Estimates for ideal, clean interfaces

Ir2Si(001) on top of MgCl2(0001) by ML-estimated r2SCAN+rVV10 (remark: this method failed a lab check: work of separation) -> work of separation 0.3 J m⁻²
ZrRu(111) on top of NbSe2(0001) by ML-estimated r2SCAN+rVV10 -> work of separation 2.53 J m⁻²
GaP(110) on top of CoAl2O4(100) by ML-estimated r2SCAN+rVV10 -> work of separation 2.05 J m⁻²
CrO2(110) on top of TaN(11-20) [P-62m] by ML-estimated r2SCAN+rVV10 -> work of separation 1.19 J m⁻²
Fd-3m LiGa(110) on Fd-3m YPt2(110) by ML-estimated r2SCAN+rVV10 -> work of separation 2.63 J m⁻²
Ta2GaC(0001) on top of YGe(001) by ML-estimated r2SCAN+rVV10 -> work of separation 3.06 J m⁻²
HfRu(110) on top of Nb5B6(010) by ML-estimated r2SCAN+rVV10 -> work of separation 4.65 J m⁻²
V6Si5(110) on top of PtCoO2(11-20) by ML-estimated r2SCAN+rVV10 -> work of separation 3.3 J m⁻²
Re(0001) on top of ZrTe(10-11) by ML-estimated r2SCAN+rVV10 -> work of separation 3.09 J m⁻²
NbRu(101) on top of LiPd(10-10) by ML-estimated r2SCAN+rVV10 -> work of separation 3.79 J m⁻²
Ba2BiSbO6(01-12) on top of LaOCl(001) by ML-estimated r2SCAN+rVV10 -> work of separation 0.32 J m⁻²
Cu2GeTe3(010) on top of PbSe(110) by ML-estimated r2SCAN+rVV10 (remark: this method failed a lab check: work of separation) -> work of separation 0.73 J m⁻²